Formula; Functional; Remark; Electron barrier [eV]
Zr3Cu4Si2 contact on GaN (10-10); ML-r2SCAN with HSE06 band edges; this method failed a lab check; 0.74
Na on diamond(110); ML-r2SCAN with HSE06 band edges; this method failed a lab check; 3.69
RhSn2 on H-terminated diamond(001); ML-r2SCAN with HSE06 band edges; this method failed a lab check; 4.91
Nb3Sb contact on α-Ga2O3 (0001); ML-r2SCAN with HSE06 band edges; this method failed a lab check; 0.64
LaS on InAlAs2(110); ML-r2SCAN with HSE06 band edges; this method failed a lab check; 0.54
NbNi3 contact on 4H-SiC (0001); ML-r2SCAN with HSE06 band edges; this method failed a lab check; 1.52
ScNi2 contact on GaN (000-1); ML-r2SCAN with HSE06 band edges; this method failed a lab check; 0.32
Pd2Ge contact on 4H-SiC (000-1); ML-r2SCAN with HSE06 band edges; this method failed a lab check; 1.13
NiAs2 contact on ZnO (0001); ML-r2SCAN with HSE06 band edges; this method failed a lab check; -0.11
Ni3B contact on 4H-SiC (0001); ML-r2SCAN with HSE06 band edges; this method failed a lab check; 1.41
ScNiGa2 contact on Si (111), with interfacial In; ML-r2SCAN with HSE06 band edges; this method failed a lab check; 0.38
ZrCu5 contact on ZnTe (001); ML-r2SCAN with HSE06 band edges; this method failed a lab check; 1.13
MgAu contact on Ge (111); ML-r2SCAN with HSE06 band edges; this method failed a lab check; 0.64
Ru2Si contact on AlAs (001); ML-r2SCAN with HSE06 band edges; this method failed a lab check; 0.90
RhSi on 4H-SiC(000-1); ML-r2SCAN with HSE06 band edges; this method failed a lab check; 1.47
Mo3Si on 6H-SiC(000-1); ML-r2SCAN with HSE06 band edges; this method failed a lab check; 1.22
NbZn3 contact on AlGaN2 (10-10); ML-r2SCAN with HSE06 band edges; this method failed a lab check; 1.94
ZrPt3 on InGaAs2(001); ML-r2SCAN with HSE06 band edges; this method failed a lab check; -0.01
CrB2 on InAlAs2(110); ML-r2SCAN with HSE06 band edges; this method failed a lab check; 0.38
Rh2Sb on AlGaN2(0001); ML-r2SCAN with HSE06 band edges; this method failed a lab check; 1.49
La contact on ZnO (0001); ML-r2SCAN with HSE06 band edges; this method failed a lab check; -0.10
IrGe contact on 6H-SiC (000-1); ML-r2SCAN with HSE06 band edges; this method failed a lab check; 1.14
Ir on AlN(10-10); ML-r2SCAN with HSE06 band edges; this method failed a lab check; 3.30
Sc5Si3 on β-Ga2O3(100); ML-r2SCAN with HSE06 band edges; this method failed a lab check; 0.03